Estimates for ideal, clean interfaces

Pm-3m ScPt(111) on Pm-3m NdCd(100) / ML-estimated r2SCAN+rVV10 / work of separation: 3.1 J/m²
Im-3m Cr(100) on P4/nmm LaSF(001) / ML-estimated r2SCAN+rVV10 (remark: this method failed a lab check: work of separation) / work of separation: 1.4 J/m²
cubic Ag(100) on top of cubic Pd(100) / ML-estimated r2SCAN+rVV10 / work of separation: 3.1 J/m²
cubic Ag(110) on top of cubic RuAl(111) / ML-estimated r2SCAN+rVV10 / work of separation: 2.9 J/m²
orthorhombic CaAg(010) on top of tetragonal LaCuOSe(101) / ML-estimated r2SCAN+rVV10 (remark: this method failed a lab check: work of separation) / work of separation: 1.4 J/m²
Sb(0001)/MoC(10−11) / ML-estimated r2SCAN+rVV10 (remark: this method has passed no lab check, and failed one on pairs that react) / work of separation: 1.5 J/m²
Be(0001)/RuB<sub>2</sub>(110) / ML-estimated r2SCAN+rVV10 (remark: this method has passed no lab check, and failed one on pairs that react) / work of separation: 3.9 J/m²
orthorhombic MoP<sub>2</sub>(010) on top of cubic SrSe(100) / ML-estimated r2SCAN+rVV10 (remark: this method failed a lab check: work of separation) / work of separation: 0.5 J/m²
hexagonal YCu<sub>5</sub>(0001) on top of rhombohedral RbNdS<sub>2</sub>(10-14) / ML-estimated r2SCAN+rVV10 (remark: this method failed a lab check: work of separation) / work of separation: 1 J/m²
cubic InAs(100) on top of tetragonal CaHBr(001) / ML-estimated r2SCAN+rVV10 / work of separation: 0.2 J/m²
orthorhombic PtGe<sub>2</sub>(110) on top of cubic SrMg(100) / ML-estimated r2SCAN+rVV10 / work of separation: 2.2 J/m²
TiAl(101)/LiGaO<sub>2</sub>(100) / ML-estimated r2SCAN+rVV10 (remark: this method failed a lab check: a work of adhesion's change between two substrates) / work of separation: 2.4 J/m²